Estimates from a network trained on simulations

According to ML-DFT (r2SCAN), Hf2ZrGeO8 (I-42m) has a hole Fröhlich coupling constant of 4.0.
At the ML-DFT (r2SCAN) level, BaHfSi2O7 (Cccm, #66) shows a hole Fröhlich coupling constant of 6.9.
According to ML-r²SCAN+rVV10 and r²SCAN, BaBe2Se3 (P-3m1) has a hole Fröhlich coupling constant of 1.50.
At the ML-DFT (r2SCAN) level, LiZnRhF6 (P-31c, #163) shows a hole Fröhlich coupling constant of 10.1.
At the ML-r²SCAN+rVV10 and r²SCAN level, BiTe2H9C5N2O8 (Cmc21) shows a hole Fröhlich coupling constant of 5.9.
At the ML-DFT (r2SCAN) level, Mg10Cd5Te12S3 (R3m, #160) shows a hole Fröhlich coupling constant of 1.38.
According to ML-DFT (r2SCAN), Ir2S3 (Pbcn, #60) has a hole Fröhlich coupling constant of 0.075.
At the ML-DFT (r2SCAN) level, Ag2F3 (C2/c, #15) shows a hole Fröhlich coupling constant of 4.3.
According to ML-r²SCAN+rVV10 and r²SCAN, CaCS4 (P-1, #2) has a hole Fröhlich coupling constant of 2.31.
According to ML-r²SCAN+rVV10 and r²SCAN, Sr3US6 (R-3c) has a hole Fröhlich coupling constant of 2.81.
According to ML-r²SCAN+rVV10 and r²SCAN, SrLaAgTe2Se (Cmcm, #63) has a hole Fröhlich coupling constant of 1.38.
According to ML-DFT (r2SCAN), Y3PO3 (C2/m, #12) has a hole Fröhlich coupling constant of 1.91.